Neural-network predictions for materials that may not exist.

1. Fe0.78B0.12P0.1 amorphous alloy: ML-r²SCAN (remark: a learned potential made the glass) formation energy -0.03 eV per atom
2. amorphous Ti48Mo30Zr22 oxide: ML-r2SCAN+rVV10 (remark: a learned potential made the glass) formation energy -3.02 eV per atom
3. a-Si0.48Li0.35Al0.12B0.05O1.39: ML-r2SCAN+rVV10 (remark: a learned potential made the glass) formation energy -2.86 eV per atom
4. a-Zn0.52Ga0.23Ge0.19In0.06O1.33: ML-r2SCAN+rVV10 (remark: a learned potential made the glass) formation energy -1.73 eV per atom
5. a-Ta0.59Ca0.41O1.89: ML-r2SCAN+rVV10 (remark: a learned potential made the glass) formation energy -3.19 eV per atom
6. a-In0.47Ga0.28Sn0.25Ox: ML-r2SCAN+rVV10 (remark: a learned potential made the glass) formation energy -1.83 eV per atom
7. a-P–Se (20 at.% P and 80 at.% Se): ML-r2SCAN+rVV10 (remark: a learned potential made the glass) formation energy 0.05 eV per atom
8. amorphous Sn37S63: ML-r2SCAN+rVV10 (remark: a learned potential made the glass) formation energy -0.31 eV per atom
9. a-Ti0.57Ta0.36Ba0.07O2.11: ML-r2SCAN+rVV10 (remark: a learned potential made the glass) formation energy -3.22 eV per atom
10. amorphous hafnium aluminum lanthanum oxynitride (Al/(Hf+Al+La) = 0.04, La/(Hf+Al+La) = 0.03, N/(N+O) = 0.5): ML-r2SCAN+rVV10 (remark: a learned potential made the glass) formation energy -2.68 eV per atom
11. a-Si–N (62 at.% Si and 38 at.% N, density 2.442 g/cm³): ML-r2SCAN+rVV10 (remark: a learned potential made the glass) formation energy -0.55 eV per atom
12. amorphous Ge82Al18 oxide: ML-r2SCAN+rVV10 (remark: a learned potential made the glass) formation energy -1.94 eV per atom